A fitted model's guesses for real and hypothetical materials (not calculations).

Within an ML model of a learned potential, a-SiAlOxNy (Si:Al = 91:9, O:N = 67:33) is found to have a ρ of 2.59 g/cm³.